Estimates for ideal, clean interfaces

Task: estimate the estimated r2SCAN+rVV10 result for skutterudite IrAs3(100) deposited on PbFCl-type NdSF(001).
Answer: work of separation 0.71 J/m²

Task: estimate the estimated r2SCAN+rVV10 result for cubic LaRh2(110) deposited on hexagonal Ti2AlC(0001).
Answer: work of separation 4.19 J/m²

Q: What does estimated r2SCAN+rVV10 give for hexagonal Cr2AlC(10-10) deposited on fcc Au(100)?
A: The work of separation is 2.02 J/m².

Q: What does estimated r2SCAN+rVV10 give for P-6m2 MoP(10-10) on P4/mbm RbAlF4(001) (remark: this method failed a lab check: work of separation)?
A: The work of separation is 0.22 J/m².